Approximate values from a learned model for materials that may not exist (not simulated directly)

We ran ML-r2SCAN on Rh4Cu4Ti4Sc3Mg (P2/c) and found that its wavelength (dip in reflectance) is 466 nm. We ran ML-r2SCAN on TiMoC2 (C2/m) and found that its wavelength (dip in reflectance) is 492 nm. We ran ML-r2SCAN on Ba4KF10 (I4/m) and found that its wavelength (dip in reflectance) is 581 nm. We ran ML-r2SCAN on Al4Rh5Ge (P4/mmm) and found that its wavelength (dip in reflectance) is 529 nm.